Approximate values: calculated results with some random noise added.

The approximate HSE06 + spin-orbit coupling value of the hole barrier from Si into Si₀.₃₁₂₅Ge₀.₆₈₇₅ for the Si/SiGe (Ge fraction 0.6875) heterojunction, strained to Si₀.₄₃₇₅Ge₀.₅₆₂₅ (001) is about -0.77 eV.
For the hole barrier from Hg₀.₅Cd₀.₅S₀.₈₁₂₅Te₀.₁₈₇₅ into InAs for the Hg₀.₅Cd₀.₅S₀.₈₁₂₅Te₀.₁₈₇₅/InAs heterojunction, strained to InAs (110), the approximate HSE06 + spin-orbit coupling value is -0.83 eV.
In this work, the hole barrier from LaScO₃ into PbZrO₃ for LaScO3/PbZrO3 on PbSnO3(001) at the approximate dielectric-dependent hybrid + spin-orbit coupling level is about -0.6 eV.
Checked the approximate HSE06 + spin-orbit coupling hole barrier from In₀.₃₁₂₅Ga₀.₆₈₇₅As into In₀.₅Ga₀.₅As for the InGaAs (In fraction 0.3125)/InGaAs (In fraction 0.5) heterojunction, strained to InP (001) and got -0.06 eV.
Here the hole barrier from In₀.₁₂₅Al₀.₅₆₂₅Ga₀.₃₁₂₅Sb into Al₀.₁₂₅Ga₀.₈₇₅Sb for the In₀.₁₂₅Al₀.₅₆₂₅Ga₀.₃₁₂₅Sb/AlGaSb (Al fraction 0.125) heterojunction, strained to GaSb (001) is given by approximate HSE06 + spin-orbit coupling as -0.28 eV.
Note on the In₀.₅Ga₀.₅As₀.₇₅Sb₀.₂₅/AlGaSb (Al fraction 0.375) heterojunction, strained to GaSb (001): hole barrier from In₀.₅Ga₀.₅As₀.₇₅Sb₀.₂₅ into Al₀.₃₇₅Ga₀.₆₂₅Sb with approximate HSE06 + spin-orbit coupling is about 0.19 eV.
The short answer is that the approximate HSE06 + spin-orbit coupling hole barrier from ZnTe into MgS₀.₄₃₇₅Te₀.₅₆₂₅ for the ZnTe/MgSTe (Te fraction 0.5625) heterojunction, strained to GaSb (001) is 0.98 eV.
